Surrogate-model predictions

ML-predicted r2SCAN+rVV10 run on Na(110) on MgO(110) (rock salt structure) (remark: this method failed a lab check: a work of adhesion's change between two substrates) finished: interface separation energy = 1.08 J m⁻²
ML-predicted r2SCAN+rVV10 run on WB2 (10-12) [P6_3/mmc] on TbHg (110) [Pm-3m] finished: work of separation per unit area = 2.85 J m⁻²
ML-predicted r2SCAN+rVV10 run on Fm-3m ThP(100) on Pm-3m Ti3InN(100) finished: work of separation per unit area = 3.15 J m⁻²
ML-predicted r2SCAN+rVV10 run on IrSi (101) [Pnma] on MnTe (10-10) [P6_3/mmc] (remark: this method failed a lab check: work of separation) finished: work of separation per unit area = 1.17 J m⁻²
ML-predicted r2SCAN+rVV10 run on YB6 (110) [Pm-3m] on MgRh2O4 (100) [Fd-3m] (remark: this method failed a lab check: work of separation) finished: work of separation per unit area = 3.97 J m⁻²
ML-predicted r2SCAN+rVV10 run on Cu (100) [Fm-3m] on Cr5B3 (112) [I4/mcm] finished: work of separation per unit area = 3.72 J m⁻²
ML-predicted r2SCAN+rVV10 run on P63/mmc Nb2GaC(0001) on Fm-3m NaF(100) (remark: this method failed a lab check: work of separation) finished: work of separation per unit area = 0.38 J m⁻²
ML-predicted r2SCAN+rVV10 run on ZrRu (110) [Pm-3m] on BaCl2 (001) [Pnma] (remark: this method failed a lab check: work of separation) finished: work of separation per unit area = 0.88 J m⁻²
ML-predicted r2SCAN+rVV10 run on Hf (0001) [P6_3/mmc] on TaNi2 (001) [I4/mmm] finished: work of separation per unit area = 4.79 J m⁻²
ML-predicted r2SCAN+rVV10 run on BaTiO3 (010) [Amm2] on AgBr (100) [Fm-3m] finished: work of separation per unit area = 0.56 J m⁻²
ML-predicted r2SCAN+rVV10 run on MnPd (101) [P4/mmm] on LaNi2 (100) [Fd-3m] finished: work of separation per unit area = 2.98 J m⁻²
ML-predicted r2SCAN+rVV10 run on P63/mmc Re(0001) on P4/mbm RbAlF4(001) (remark: this method failed a lab check: work of separation) finished: work of separation per unit area = 0.21 J m⁻²
ML-predicted r2SCAN+rVV10 run on NiAs (10-10) [P6_3/mmc] on LaPb3 (100) [Pm-3m] finished: work of separation per unit area = 1.68 J m⁻²
ML-predicted r2SCAN+rVV10 run on Al3Sc (111) coating on PtSi (011) (remark: this method has passed no lab check, and failed one on pairs that react) finished: interface separation energy = 2.53 J m⁻²
ML-predicted r2SCAN+rVV10 run on Ca (111) coating on Na2O (111) (remark: this method failed a lab check: a work of adhesion's change between two substrates) finished: interface separation energy = 0.43 J m⁻²
ML-predicted r2SCAN+rVV10 run on Ba2NF (0001) [R-3m] on Ba2HfS4 (110) [I4/mmm] finished: work of separation per unit area = 1 J m⁻²
ML-predicted r2SCAN+rVV10 run on CuPd (110) coating on Ti-terminated Ti5Si3 (10−11) (remark: this method has passed no lab check, and failed one on pairs that react) finished: interface separation energy = 4.06 J m⁻²
ML-predicted r2SCAN+rVV10 run on Al (111) [Fm-3m] on Co2FeAl (111) [Fm-3m] finished: work of separation per unit area = 4.27 J m⁻²
ML-predicted r2SCAN+rVV10 run on I4/mmm TaNi2(001) on P21/c As2S3(010) (remark: this method failed a lab check: work of separation) finished: work of separation per unit area = 2.35 J m⁻²
ML-predicted r2SCAN+rVV10 run on Pmn21 TaIrTe4(001) on Pm-3m BaSnO3(110) (remark: this method failed a lab check: work of separation) finished: work of separation per unit area = 0.44 J m⁻²
ML-predicted r2SCAN+rVV10 run on YSF (0001) [P6_3/mmc] on Ge (111) [Fd-3m] finished: work of separation per unit area = 0.74 J m⁻²
ML-predicted r2SCAN+rVV10 run on MgGeAs2 (110) [I-42d] on MgGeP2 (110) [I-42d] finished: work of separation per unit area = 1.59 J m⁻²
ML-predicted r2SCAN+rVV10 run on Nb (110) coating on α-cristobalite-type SiO2 (101) (remark: this method failed a lab check: a work of adhesion's change between two substrates) finished: interface separation energy = 0.7 J m⁻²
ML-predicted r2SCAN+rVV10 run on Zr (0001) [P6_3/mmc] on W (111) [Im-3m] finished: work of separation per unit area = 4.7 J m⁻²
ML-predicted r2SCAN+rVV10 run on Ti3O (0001) [P-31c] on TiRe (111) [Pm-3m] finished: work of separation per unit area = 5.46 J m⁻²
ML-predicted r2SCAN+rVV10 run on CoGa (110) [Pm-3m] on HfIr3 (100) [Pm-3m] finished: work of separation per unit area = 4.62 J m⁻²
ML-predicted r2SCAN+rVV10 run on ThS2 (100) [Pnma] on PbS (110) [Fm-3m] finished: work of separation per unit area = 0.41 J m⁻²
ML-predicted r2SCAN+rVV10 run on ZrSi (001) [Cmcm] on HfZrO4 (101) [P-1] [baddeleyite (-101)] (remark: this method failed a lab check: work of separation) finished: work of separation per unit area = 1.84 J m⁻²
ML-predicted r2SCAN+rVV10 run on NbAs2 (10-1) [C2/m] on NaInS2 (10-14) [R-3m] (remark: this method failed a lab check: work of separation) finished: work of separation per unit area = 0.44 J m⁻²
ML-predicted r2SCAN+rVV10 run on Zr5Si3 (10-11) [P6_3/mcm] on Pd (111) [Fm-3m] finished: work of separation per unit area = 4.43 J m⁻²
ML-predicted r2SCAN+rVV10 run on V8N (100) [P4_2/mnm] on Ta2C (01-11) [P-3m1] finished: work of separation per unit area = 4.98 J m⁻²
ML-predicted r2SCAN+rVV10 run on C2/m CuAl(001) on P3121 IrGe4(10-11) finished: work of separation per unit area = 1.97 J m⁻²